Machine-learning estimates, not calculations

TbMg(111) on TmTl(111) / ML-predicted r²SCAN+rVV10 / ideal work of separation 2.92 J/m²
BeAl$_2$O$_4$(010) on Ca$_4$As$_2$O(001) / ML-predicted r²SCAN+rVV10 / ideal work of separation 1.55 J/m²
Ca(110) on GdGaO$_3$(100) / ML-predicted r²SCAN+rVV10 (remark: this method failed a lab check: work of separation) / ideal work of separation 1.56 J/m²
Mn$_2$Au(001) on CrSBr(001) / ML-predicted r²SCAN+rVV10 (remark: this method failed a lab check: work of separation) / ideal work of separation 0.57 J/m²
Ir(001)/thortveitite-type Y$_2$Si$_2$O$_7$(110) interface / ML-predicted r²SCAN+rVV10 (remark: this method failed a lab check: a work of adhesion's change between two substrates) / ideal work of separation 1.43 J/m²
IrO$_2$(101) on NbPd$_3$(001) / ML-predicted r²SCAN+rVV10 / ideal work of separation 4.69 J/m²
MoN(10$\bar{1}$0) on PbZrO$_3$(001) / ML-predicted r²SCAN+rVV10 (remark: this method failed a lab check: work of separation) / ideal work of separation 1.99 J/m²
P4/mmm NbIr(110) on Im-3m Ta(111) / ML-predicted r²SCAN+rVV10 / ideal work of separation 5.42 J/m²